formula	space group	case	functional	remark	result
TiO2(101) [I41/amd]/cubic InAs(110) heterojunction, lattice match 2	-	-	ML-r²SCAN+rVV10 with HSE06 band edges	-	barrier height for holes going from TiO2 to InAs -3.0 eV
amorphous As90Y10 oxynitride with 35% N	-	-	an ML model of a learned potential	-	mass per unit volume 4.2 g/cm3
NaLiAl2O4	P2/m	(201) surface	ML-r²SCAN+rVV10	-	ionization potential 5.4 eV
stack with a mixed oxide of silver (50%) and thallium (50%) between amorphous SiO2 and amorphous HfO2 at a coverage of 10.9×10¹⁴ cations/cm²	-	-	ML-DFT-r2SCAN	a learned potential made the glass; this method failed a lab check; the HfO2 is largely crystalline	Vt shift -1.01 V
amorphous Cu75Mg19Si6 oxide	-	-	ML-DFT-r2SCAN	a learned potential made the glass	static dielectric constant 12
orthorhombic antiperovskite Sr3SiO(010)/cubic BaS(100) heterojunction	-	-	ML-r²SCAN+rVV10 with HSE06 band edges	-	barrier height for holes going from Sr3SiO to BaS 3.0 eV
amorphous Ga0.7Be0.3O1.35 on 4H-SiC	-	-	ML-r²SCAN with hybrid band edges	a learned potential made the glass; this method failed a lab check	barrier height for electrons going from 4H-SiC to Ga0.7Be0.3O1.35 -0.5 eV
triclinic Nb5W3Se4S12	P1	-	ML-r²SCAN+rVV10	-	shear modulus G 33 GPa
non-crystalline Hf23.6Al14.5O47.6N14.2	-	-	ML-r²SCAN with HSE06's shift	a learned potential made the glass; this method failed a lab check	predicted Eg (Tauc) 4.1 eV
hexagonal Ba3Nb6Ge4O26	P-62m	(10-10) surface, from the bulk band edges	ML-DFT-r2SCAN	-	ionization potential 7.7 eV
non-crystalline Y22.8Al13.4Zr3.1O60.6	-	-	ML-r²SCAN+rVV10	a learned potential made the glass	E 121 GPa
HgAs2	I4122	As vacancy	ML-DFT-HSE06	further charges may be stable	(+1/0) level relative to the valence band maximum 0.5 eV
monoclinic RbCdInP2	C2/m	P–Rb exchange defect, charge: 0	ML-r²SCAN+rVV10	-	defect formation energy E_form of a closely spaced antisite pair 3.2 eV
tetragonal LiBaAgGeS4	P-421m	-	ML-r²SCAN+rVV10	-	predicted VBM–CBM gap 1.9 eV
CuZn(110)/WO3(010) interface	-	-	ML-r²SCAN+rVV10	this method failed a lab check	interfacial cleavage energy 0.7 J/m2
Sr2Pd6As3	P-62m	(10-10) surface	ML-RPBE	-	oxygen adsorption energy calculated with the RPBE functional 0.2 eV
H solute in W at 700 K	-	-	ML-DFT-r2SCAN	-	Gibbs energy of GB segregation -1.4 eV
orthorhombic LiLuF4	Pbcn	-	ML-DFT-r2SCAN	-	electron effective mass m* 0.6 mₑ
non-crystalline B15.9Si12.7Zn11.1O60.3	-	-	ML-DFT-r2SCAN	a learned potential made the glass	static dielectric constant 5.7
monoclinic Y4InPd4	C2/m	-	an ML model of the bands' velocities (r²SCAN, with PBEsol's spin-orbit correction)	-	r2SCAN plasma frequency 3.0 eV
monoclinic K3Ba2UO6	C2/m	-	ML-r²SCAN+U	-	predicted VBM–CBM gap 2.5 eV
monoclinic BePdGeO6	P21	-	ML-DFT-r2SCAN	-	bulk modulus K 199 GPa
AlAs/Si1−xGex (x = 0.46875) heterostructure, strained to GaAs0.5625P0.4375 (001)	-	-	ML-HSE06+SOC	this method failed a lab check	barrier height for holes going from AlAs to Si0.53125Ge0.46875 -0.7 eV
triclinic SmHgW2O8	P-1	-	ML-DFT-HSE06	-	ion-clamped dielectric constant 4.0
non-crystalline La37.2Al5.1O46.2N11.5	-	-	ML-DFT-r2SCAN	a learned potential made the glass	static dielectric constant 27
In0.3125Al0.6875N/ZnO on GaN(10−10)	-	-	ML-HSE06+SOC	this method failed a lab check	barrier height for holes going from In0.3125Al0.6875N to ZnO -0.1 eV
TiAl(101)/SrO-ended SrTiO3(001) interface	-	-	ML-r²SCAN+rVV10 with HSE06 band edges	-	Ec − EF at the interface 0.0 eV
non-crystalline germanium-silicon-selenium (52 at.% Ge, 13 at.% Si and 35 at.% Se)	-	-	an ML model of a learned potential	-	mass per unit volume 4.4 g/cm3
C13H13BrCuN2O2	P-1	-	ML-r²SCAN+rVV10	-	electron effective mass m* 18 mₑ
tetragonal Ta2Os	I4/mcm	(332) surface	ML-DFT-r2SCAN	-	vacuum work function 4.4 eV
cubic NiAl32Sb32	P-43m	-	ML-DFT-r2SCAN	-	predicted VBM–CBM gap 0.7 eV
Pd(001) on TaN-ended Ta2N(10−11) (ε-Fe2N structure)	-	-	ML-r²SCAN+rVV10	this method failed a lab check	interfacial cleavage energy 3.7 J/m2